# ML estimates (not calculations)

formula & space group & method & estimated band gap Eg [eV] \\
\hline
Zn2PdIrS5 & Cmcm & ML-hybrid DFT (HSE06) & 0.00 \\